These notes report only estimates from a machine-learned model of what the named methods would give, not calculations or measurements. Some random noise has been added.

The stepwise interstitial binding energy for a single S2V defect in germanium after capturing interstitial Cl (remark: all defects neutral), according to ML-predicted HSE, is 3.2 eV.
The ML-predicted HSE value of the capture energy (drop in energy on adding one neutral interstitial to the neutral cluster) for diamond cubic silicon containing a single Mo interstitial attached to the vacancy-dopant cluster BiV is 2.9 eV.
Within the ML-predicted HSE approximation, the binding energy for neutral defects (positive = bound) for Bi at a substitutional site adjacent to a Cu interstitial in diamond cubic Si takes the value 0.2 eV.
Based on ML-predicted HSE, the pairing energy (> 0 is attractive) for neutral defects for the B_Ge-Se_Ge associate in Ge (germanium) is estimated at about 1.0 eV.
Evaluating the binding energy (positive if they attract) (between neutral defects) for the (N_{i} + In_{Ge}) complex in α-Ge with ML-predicted HSE gives 0.88 eV.
The ML-predicted HSE incremental binding energy (separate cluster and interstitial minus the combined complex, all neutral) for a single Ru interstitial added to the Al3V cluster in diamond-cubic germanium (Fd-3m) is 3.0 eV.
When a defect pair of an iron interstitial defect and nickel at a substitutional site in diamond-cubic germanium (No. 227) is treated with ML-predicted HSE, the binding energy (energy cost of separating the pair) for neutral pair from neutral constituents is about 1.6 eV.
The ML-predicted HSE value of the binding energy of the complex for neutral pair from neutral constituents (> 0 is attractive) for interstitial B next to interstitial F in zinc-blende SiGe (F-43m, an ordered alloy) is 1.8 eV.
ML-predicted HSE puts the binding energy (positive if they attract) (between neutral defects) for Ge on Si's site next to interstitial Mn in diamond cubic Si (Fd-3m) at 0.3 eV.
ML-predicted HSE puts the neutral-interstitial binding energy for the vacancy-dopant cluster InV in α-germanium with one Ti atom in an interstitial position attached at about 2.3 eV.
ML-predicted HSE trapping energy (energy released when the neutral cluster binds one more neutral interstitial) for the complex formed when an interstitial N atom joins a single S2V defect in diamond-cubic Ge (Fd-3m): 2.1 eV.
Within the ML-predicted HSE approximation, the E_bind (energy cost of separating the pair) for neutral defects for Pd on Ge's site next to S on Ge's site in diamond-cubic Ge (Fd-3m) takes the value 2.15 eV.
The short answer is that the ML-predicted HSE capture energy (drop in energy on adding one neutral interstitial to the neutral cluster) for the Se2V complex in Ge after capturing an extra Ru atom between lattice sites is 2.7 eV.
Result for the C interstitial paired with a substitutional Mg impurity at the Ge site in zinc-blende SiGe (an ordered alloy), ML-predicted HSE level, binding energy Eb (neutral defects, > 0 is attractive): 3.0 eV.
